Surrogate-model predictions

According to ML-r2SCAN+rVV10, FeNbSe₂(011) (P2₁/c) has a specific surface energy of 0.3 J/m2.